monoclinic La4N2Te2O (space group C2/m, No. 12) / ML-DFT-HSE06 / high-frequency dielectric constant: 6.97
Ti4CuSnC2 (space group P-6m2) / ML-DFT-r2SCAN / estimated VBM–CBM gap: 0.00 eV